# ML estimates for known or invented materials

When amorphous Y37Ta26Ti19Nb18 oxide is calculated with ML-r2SCAN+rVV10 (remark: a learned potential made the glass), the gravimetric density is 5.81 g/cc.
When amorphous Al72Ni17La11 oxide is calculated with ML-r2SCAN+rVV10 (remark: a learned potential made the glass), the gravimetric density is 3.94 g/cc.
When a-Sb0.7Se0.14Ge0.11Te0.05 is calculated with ML-r2SCAN+rVV10 (remark: a learned potential made the glass), the gravimetric density is 5.91 g/cc.
When amorphous Hf63Ta37 is calculated with ML-DFT (r2SCAN) (remark: a learned potential made the glass), the gravimetric density is 14.29 g/cc.
When a-S0.54As0.25Ge0.21 is calculated with ML-r2SCAN+rVV10 (remark: a learned potential made the glass), the gravimetric density is 3.17 g/cc.
When amorphous Nb49Ge46Ta5 oxide is calculated with ML-r2SCAN+rVV10 (remark: a learned potential made the glass), the gravimetric density is 4.06 g/cc.
We ran ML-r2SCAN+rVV10 on a-Al0.89Zr0.08Ti0.03Ox (remark: a learned potential made the glass) and found that its gravimetric density is 3.44 g/cc.
When Zr0.64Hf0.21Ti0.15 metallic glass is calculated with ML-DFT (r2SCAN) (remark: a learned potential made the glass), the gravimetric density is 7.77 g/cc.
We ran ML-r2SCAN+rVV10 on amorphous W67Al20Sr13 oxide (remark: a learned potential made the glass) and found that its gravimetric density is 5.15 g/cc.
We ran ML-r2SCAN+rVV10 on amorphous Ge60Ag9Hf31 (remark: a learned potential made the glass) and found that its gravimetric density is 9.58 g/cc.
We ran ML-r2SCAN+rVV10 on a-Si0.74Al0.11Y0.1P0.05O1.92 (remark: a learned potential made the glass) and found that its gravimetric density is 2.58 g/cc.
When amorphous hafnium silicon oxynitride (Hf0.69Si0.31O1.106N0.596) is calculated with ML-r2SCAN+rVV10 (remark: a learned potential made the glass), the gravimetric density is 7.82 g/cc.
We ran ML-r2SCAN+rVV10 on a-Ge0.43Si0.4Se0.17 (remark: a learned potential made the glass) and found that its gravimetric density is 4.18 g/cc.
When a-Al0.71Zr0.15Si0.14O1.65 is calculated with ML-r2SCAN+rVV10 (remark: a learned potential made the glass), the gravimetric density is 3.47 g/cc.
When amorphous Ge17As5Se78 is calculated with ML-r2SCAN+rVV10 (remark: a learned potential made the glass), the gravimetric density is 4.19 g/cc.
We ran ML-r2SCAN+rVV10 on a-In0.62Si0.28B0.1O1.64 (remark: a learned potential made the glass) and found that its gravimetric density is 5.23 g/cc.